Machine-learning estimates, not calculations

Rb2S (110) [Fm-3m]/NiF2 (100) [P42/mnm] interface / ML-r²SCAN+rVV10 / ideal work of separation (W_sep) 0.7 J m-2
Pm-3n Nb3Pt(100) on Im-3m Mo(110) / ML-r²SCAN+rVV10 / ideal work of separation (W_sep) 5 J m-2
Nb5B6 (010) [Cmmm]/4H SiC (10-10) interface / ML-r²SCAN+rVV10 (remark: this method failed a lab check: work of separation) / ideal work of separation (W_sep) 4.6 J m-2
HoN (100) [Fm-3m]/BaGeF6 (11-20) [R-3m] interface / ML-r²SCAN+rVV10 / ideal work of separation (W_sep) 0.8 J m-2
Im-3m K(100) on Fm-3m CoSi2(111) / ML-r²SCAN+rVV10 / ideal work of separation (W_sep) 1.4 J m-2
TaNi2 (110) [I4/mmm]/Ta2C (10-10) [P-3m1] interface / ML-r²SCAN+rVV10 / ideal work of separation (W_sep) 5.1 J m-2
LaSF (101) [P4/nmm]/Sc2Te3 (001) [Fddd] interface / ML-r²SCAN+rVV10 / ideal work of separation (W_sep) 0.7 J m-2
Nb (110) [Im-3m]/MoC (10-11) [P-6m2] interface / ML-r²SCAN+rVV10 / ideal work of separation (W_sep) 4.8 J m-2
PbSe (111) [Fm-3m]/Na3OCl (100) [Pm-3m] interface / ML-r²SCAN+rVV10 / ideal work of separation (W_sep) 0.8 J m-2
ScTaO4 (11-1) [P2/c]/NaF (100) [Fm-3m] interface / ML-r²SCAN+rVV10 / ideal work of separation (W_sep) 0.5 J m-2
In (101) [I4/mmm]/Ni2In3 (10-10) [P-3m1] interface / ML-r²SCAN+rVV10 / ideal work of separation (W_sep) 1.9 J m-2
C2/m Ni3Sn4(100) on P-3m1 Nd2O2Se(0001) / ML-r²SCAN+rVV10 (remark: this method failed a lab check: work of separation) / ideal work of separation (W_sep) 1.4 J m-2